Co in hcp Co at 550 K | ML-r²SCAN | Gibbs free energy of grain boundary segregation: -0.1 eV
Sb dissolved in Mo at 650 K | ML-r²SCAN | Gibbs free energy of grain boundary segregation: -1.1 eV
Tc dissolved in Cu at 800 K | ML-r²SCAN | Gibbs free energy of grain boundary segregation: -0.3 eV
N dissolved in Cu at 500 K | ML-r²SCAN | Gibbs free energy of grain boundary segregation: -0.6 eV
Tc dissolved in Cu at 550 K | ML-r²SCAN | Gibbs free energy of grain boundary segregation: -0.3 eV
Ta dissolved in Ru at 800 K | ML-r²SCAN | Gibbs free energy of grain boundary segregation: -0.3 eV
Be dissolved in Cu at 500 K | ML-r²SCAN | Gibbs free energy of grain boundary segregation: -0.4 eV
Be dissolved in Rh at 800 K | ML-r²SCAN | Gibbs free energy of grain boundary segregation: -0.6 eV
Zn in hcp Co at 700 K | ML-r²SCAN | Gibbs free energy of grain boundary segregation: -0.1 eV
Nb dissolved in Ti at 650 K | ML-r²SCAN | Gibbs free energy of grain boundary segregation: -0.3 eV
Br dissolved in Ag at 600 K | ML-r²SCAN | Gibbs free energy of grain boundary segregation: -0.5 eV
B dissolved in Ru at 500 K | ML-r²SCAN | Gibbs free energy of grain boundary segregation: -1.7 eV
P dissolved in Mo at 850 K | ML-r²SCAN | Gibbs free energy of grain boundary segregation: -1.8 eV
P dissolved in Cu at 550 K | ML-r²SCAN | Gibbs free energy of grain boundary segregation: -0.9 eV
Sr dissolved in Co at 800 K | ML-r²SCAN | Gibbs free energy of grain boundary segregation: -2.0 eV
Zr in an hcp Co matrix (T = 900 K) | ML-r²SCAN | Gibbs free energy of grain boundary segregation: -0.9 eV
P dissolved in Cu at 900 K | ML-r²SCAN | Gibbs free energy of grain boundary segregation: -0.8 eV
O in W at 650 K | ML-r²SCAN | Gibbs free energy of grain boundary segregation: -3.2 eV
Se dissolved in Ru at 700 K | ML-r²SCAN | Gibbs free energy of grain boundary segregation: -1.2 eV
Cd dissolved in Ni at 900 K | ML-r²SCAN | Gibbs free energy of grain boundary segregation: -0.7 eV
Se dissolved in Ag at 650 K | ML-r²SCAN | Gibbs free energy of grain boundary segregation: -0.3 eV
O dissolved in Ti at 400 K | ML-r²SCAN | Gibbs free energy of grain boundary segregation: -0.1 eV
O dissolved in Pt at 450 K | ML-r²SCAN | Gibbs free energy of grain boundary segregation: -0.6 eV